{"compound": "amorphous (ZnO)0.548(In2O3)0.19(SnO2)0.262", "method": "ML-r²SCAN", "remark": "a learned potential made the glass", "ε_s": 15}
{"compound": "Ca3SeO6(01-12) surface", "space_group": "R-3", "method": "ML-r²SCAN+rVV10", "E_surf [J/m^2]": 1.2}
{"compound": "film of AuSn (10-10) on BeSe (110)", "method": "ML-r²SCAN+rVV10", "remark": "this method failed a lab check", "W_sep [J/m^2]": 0.3}
{"compound": "amorphous Ge19Sb42Te8Se31", "method": "an ML model of a learned potential", "density (d) [g cm⁻³]": 5.4}
{"compound": "Ga3V7MnCa12O36(10-10) surface", "space_group": "P-3m1", "method": "ML-r²SCAN+rVV10", "ionization potential [eV]": 6.2}
{"compound": "amorphous 75.8TeO2·24.2Al2O3", "method": "ML-r²SCAN", "remark": "a learned potential made the glass", "ε_s": 14}
{"compound": "amorphous Ni84B11W5", "method": "ML-r²SCAN", "remark": "a learned potential made the glass", "mass per unit volume [g cm⁻³]": 9.6}
{"compound": "HgGdRbSe3", "space_group": "Cmcm", "method": "ML-r²SCAN and r²SCAN+rVV10", "electronic part of the relative permittivity (ε_el)": 5.8}
{"compound": "Rh2CaO4", "space_group": "Fd-3m", "method": "ML-HSE", "electronic part of the relative permittivity (ε_el)": 5.1}
{"compound": "ScGaSiO5", "space_group": "Cc", "method": "ML-r²SCAN+U", "remark": "without LO-TO splitting", "maximum zone-center phonon frequency (no LO-TO splitting) [cm⁻¹]": 1005}
{"compound": "B14O11N3S", "space_group": "C2", "method": "ML-r²SCAN+rVV10", "average electron effective mass [m₀]": 2.6}
{"compound": "Ca3SrRb4Br12", "space_group": "Im-3m", "method": "ML-HSE", "estimated E_g [eV]": 5.5}
{"compound": "KTaO3/KxAg1−xNbO3 (x = 0.5) heterojunction, pseudomorphic on PbTiO3(001)", "method": "an ML model of a dielectric-dependent hybrid + SOC", "remark": "this method failed a lab check", "CBO (K0.5Ag0.5NbO3 relative to KTaO3) [eV]": -0.6}
{"compound": "SnMnAg2Te4(001) surface", "space_group": "I-42m", "method": "ML-r²SCAN", "ionization potential [eV]": 5.2}
{"compound": "monolayer arsenene on Ti(10-11)", "method": "ML-r²SCAN+rVV10 with HSE06 band edges", "remark": "this method failed a lab check", "Φ_Bn [eV]": 1.3}
{"compound": "Li3PaPu2Se6", "space_group": "C2/m", "method": "ML-r²SCAN", "enthalpy of formation [eV per atom]": -1.7}
{"compound": "amorphous Ge96Ti4 oxynitride with 33% N", "method": "ML-HSE", "remark": "a learned potential made the glass", "estimated E_g including tail states [eV]": 3.3}
{"compound": "Sc2O4(11-1) surface", "space_group": "C2/m", "method": "ML-RPBE", "adsorption energy of atomic carbon at the GGA-RPBE level [eV]": 4.1}
{"compound": "U3WN4", "space_group": "P-6m2", "method": "ML-r²SCAN", "intrinsic resistivity at 300 K [μΩ cm]": 49}
{"compound": "Ba3GeO", "space_group": "R-3c", "method": "ML-r²SCAN+U and HSE06", "static k value": 40}
{"compound": "SnMg3Se4", "space_group": "Pm", "method": "ML-HSE", "electronic part of the relative permittivity (ε_el)": 6.0}
{"compound": "CsK2NaCePb2Cl12", "space_group": "P-1", "method": "ML-r²SCAN+rVV10", "average electron effective mass [m₀]": 48}
{"compound": "In5ZnY6", "space_group": "Immm", "method": "ML-r²SCAN", "bulk elastic modulus [GPa]": 62}
{"compound": "Ti3HfC2Sb2", "space_group": "P3m1", "method": "ML-r²SCAN", "plasma frequency [eV]": 4.8}